A fitted model's guesses for possibly hypothetical materials (not first-principles results).

[ML-RPBE] Mn2FeSe4 (C2/m), (001) surface: adsorption energy of atomic sulfur at the GGA-RPBE level = 0.5 eV
[ML-r2SCAN meta-GGA] Na3Ga3Te2O12 (R-3c, #167): optical dielectric constant = 3.3
[ML-r2SCAN meta-GGA] U15Nb5GaMo3 (P3m1, #156): resistivity ρ at 300 K = 120 μΩ cm
[ML-HSE06 hybrid DFT] non-crystalline Sr16.8Si15.9Sc11.5O35.1N20.6 (remark: a learned potential made the glass): estimated gap with tail states = 3.6 eV
[ML-r²SCAN+rVV10] Mg(0001) contact to 1L antimonene: Wad (unrelaxed) = 0.5 J m-2
[ML-r²SCAN+rVV10] CuAl2(101) grown on Ca3V2O8(11-2) (remark: this method failed a lab check): ideal work of separation (W_sep) = 1.1 J m-2
[ML-r2SCAN meta-GGA] Bi impurity in Ag at T = 650 K: free energy of grain boundary segregation = -0.3 eV
[ML-r2SCAN meta-GGA] Cd2Zn (Pnma, #62), neutral vacancy on the Cd sublattice, μ_Cd at the Cd-rich limit: formation energy E_f = 0.2 eV
[ML-r²SCAN with HSE06 band edges] BiAlO3 (R3c, #161), Si replacing Al, in the growth regime where the defect forms most readily (remark: further charges may be stable): defect formation energy E^f for a mid-gap Fermi level = 1.4 eV
[ML-r²SCAN+rVV10] Ba2TeH4RhPb (I4/mmm), (001) surface: surface energy per unit area = 0.5 J m-2
[ML-r²SCAN+rVV10 with HSE06 band edges] BaS2F10 (C2/c, #15), F interstitial (remark: further charges may be stable): (-/0) CTL above the VBM = 2.6 eV
[ML-r²SCAN+rVV10] HfTiTe4 (2L) (remark: this method failed a lab check): work of adhesion (Wad) = 0.34 J m-2
[ML-r2SCAN meta-GGA] Hf5Ga2C4 (Cmce), (111) surface: surface energy per unit area = 2.0 J m-2
[ML-r²SCAN+rVV10 with HSE06 band edges] Pna21 ZnGeN2(010) on Fm-3m CaS(100): valence band offset ΔEv (positive if lower in CaS) = 0.0 eV
[ML-HSE06 with spin–orbit coupling] junction between AlAs1−xSbx (x = 0.875) and AlP1−xSbx (x = 0.9375), strained to AlSb (001) (remark: this method failed a lab check): valence band offset ΔEv (positive if lower in AlP0.0625Sb0.9375) = 0.0 eV
[ML-r2SCAN meta-GGA] SrAgSe4 (P2/m, #10): estimated band gap Eg = 0.0 eV